{"compound": "MoAu5Bi3Sb9(10-11)", "space_group": "#147", "method": "an ML model of the study of adsorption in HSE06+D4 (starting from r²SCAN's structures)", "adsorption energy of CO by HSE06+D4 [eV]": -1.20}
{"compound": "Ca3B2Hf3O12(1 1 0)", "space_group": "#230", "method": "an ML model of the study of adsorption in HSE06 (starting from r²SCAN's structures)", "adsorption energy of OH by HSE06 [eV]": -0.01}
{"compound": "ScSbS(1 0 1)", "space_group": "#11", "method": "ML-r2SCAN meta-GGA", "adsorption energy of F by r2SCAN [eV]": -1.48}
{"compound": "Pd3Sn", "space_group": "Pm-3m", "system": "(221) surface", "method": "ML-RPBE", "adsorption energy of H by RPBE [eV]": -0.44}
{"compound": "CaLa5B3O13(1 0 0)", "space_group": "#12", "method": "ML-RPBE", "adsorption energy of H by RPBE [eV]": 0.90}
{"compound": "Ag6SbO6(0001)", "space_group": "#163", "method": "ML-r2SCAN meta-GGA", "adsorption energy of H by r2SCAN [eV]": -1.34}
{"compound": "Si2Al7(2 0 -3)", "space_group": "#8", "method": "an ML model of the study of adsorption in HSE06 (starting from r²SCAN's structures)", "adsorption energy of CO by HSE06 [eV]": -0.69}
{"compound": "CaNb2S4(0 0 1)", "space_group": "#63", "method": "ML-RPBE", "adsorption energy of N by RPBE [eV]": 0.38}
{"compound": "ZrAl", "space_group": "C2/m", "system": "(111) surface", "method": "ML-r2SCAN meta-GGA", "adsorption energy of NH3 by r2SCAN [eV]": -1.20}
{"compound": "Zr8Al5PbC9N(0 1 0)", "space_group": "#47", "method": "ML-RPBE", "adsorption energy of O by RPBE [eV]": -0.53}
{"compound": "MnRu2As(2 1 0)", "space_group": "#225", "method": "ML-RPBE", "adsorption energy of OH by RPBE [eV]": -0.32}
{"compound": "Sc6Cu5Ag(-1 1 2)", "space_group": "#2", "method": "an ML model of the study of adsorption in HSE06 (starting from r²SCAN's structures)", "adsorption energy of CO by HSE06 [eV]": -2.34}
{"compound": "Mn2HgSiTe3O(1 1 1)", "space_group": "#8", "method": "an ML model of the study of adsorption in HSE06 (starting from r²SCAN's structures)", "adsorption energy of CO by HSE06 [eV]": -0.41}
{"compound": "TiPd5Au16(1 0 0)", "space_group": "#7", "method": "ML-RPBE", "adsorption energy of N by RPBE [eV]": 1.41}
{"compound": "Y7In2CN4(0001)", "space_group": "#164", "method": "an ML model of the study of adsorption in HSE06+D4 (starting from r²SCAN's structures)", "adsorption energy of H by HSE06+D4 [eV]": -1.52}
{"compound": "Cu13Al2SnS16(0 0 1)", "space_group": "#121", "method": "ML-BEEF-vdW, on RPBE's structures", "adsorption energy of CO by BEEF-vdW [eV]": -0.52}